Predictions of a model fitted to DFT for materials that may not exist:

crystal  space group  case  theory  remark  result
Al₇FeO₈F₈  #166  -  ML-r2SCAN+U  -  shear elastic modulus 101 GPa
Y₇Cd₄BiO₁₆  #227  -  ML-r2SCAN+rVV10  -  average LTC at room temperature excluding isotope scattering, from r2SCAN Boltzmann transport calculations 5.1 W/(m K)
(100)-oriented NbCrMnAl surface  #216  -  ML-DFT-r2SCAN  -  E_surf 2.59 J/m^2
Al3Zn5Pd3Au2O15  C2/m  -  ML-DFT-r2SCAN  -  predicted band gap 0.00 eV
PdW7Se16  P1  F on Se's site, in the growth that favours it most  ML-r2SCAN+rVV10 with HSE06 band edges  further charges may be stable  defect formation energy at mid-gap 1.49 eV
titanium in copper at 800 K  -  -  ML-DFT-r2SCAN  -  free energy of solute segregation to grain boundaries -0.42 eV
Mo3Cu on amorphous Al2O3  -  -  ML-DFT-r2SCAN  a learned potential made the glass  work per unit area to separate the interface without relaxation 1.78 J/m^2
Pa-3 CuS2(100) on R-3c ScBO3(10-11)  -  -  ML-r2SCAN+rVV10 with HSE06 band edges  this method failed a lab check  Schottky barrier to the conduction band 3.89 eV
HfMnO₂  #166  -  ML-DFT-r2SCAN  -  shear elastic modulus 62 GPa
amorphous Al77Mg13Na10 oxide  -  -  ML-r2SCAN+rVV10  a learned potential made the glass  E-modulus 131 GPa
amorphous Y24S51Te25  -  -  ML-r2SCAN+rVV10  a learned potential made the glass  formation energy -1.01 eV per atom
Hf4NiPt3  Pm  (10-1) surface  ML-DFT-r2SCAN  -  work function 3.97 eV
film of hexagonal Ru(101̄1) on cubic InSb(110), coincidence cell 3  -  -  ML-r2SCAN+rVV10  this method failed a lab check  separation work 2.64 J/m^2
film of Sn(100) on Y₂O₃(110)  -  -  ML-r2SCAN+rVV10  this method failed a lab check  ideal work of separation (W_sep) 0.84 J/m^2
amorphous Al0.7Ca0.3O1.35 on GaP  -  -  ML-r2SCAN with hybrid band edges  a learned potential made the glass; this method failed a lab check  conduction band offset (Al₀.₇Ca₀.₃O₁.₃₅ relative to GaP) 1.68 eV
ScIn₇Al₂₄P₃₂  #215  Sc-on-In antisite defect, defect formation energy minimized over growth conditions  ML-r2SCAN with HSE06 band edges  further charges may be stable  defect formation energy at mid-gap 1.15 eV
ZnInAl₄As₅Te  #15  -  ML-DFT-r2SCAN  -  average LTC at room temperature excluding isotope scattering, from r2SCAN Boltzmann transport calculations 12.4 W/(m K)
(011̄5)-oriented Co₅Ni₃₅RuPt₃₂Rh₇ surface  #166  -  ML-DFT-r2SCAN  -  work function 5.00 eV
Cs₃CeBi₂S₆  #12  -  ML-HSE06 with spin-orbit coupling where it matters, over all directions  -  average electron effective mass 0.65 m_e
Sc2ZrBi  P-6m2  -  ML-r2SCAN+rVV10  -  bulk modulus B_0 77 GPa
junction between PbTiO₃ and LaInO₃ on a (001) BaSnO₃ substrate  -  -  an ML model of a dielectric-dependent hybrid+SOC  this method failed a lab check  E_c(LaInO₃) - E_c(PbTiO₃) 1.56 eV
LiHCO₃  #14  neutral O-site vacancy, at the O-rich extreme  ML-r2SCAN+U  -  formation energy E_f 3.79 eV
film of Ni(111) on Mg-terminated KMgF₃(001)  -  -  ML-r2SCAN+rVV10 with HSE06 band edges  -  Schottky barrier to the conduction band 4.71 eV
SrZn₁₃S₁₄  #143  T/K = 300  ML-r2SCAN+rVV10  -  lattice thermal conductivity κ_l in the absence of isotopic disorder 5.9 W/(m K)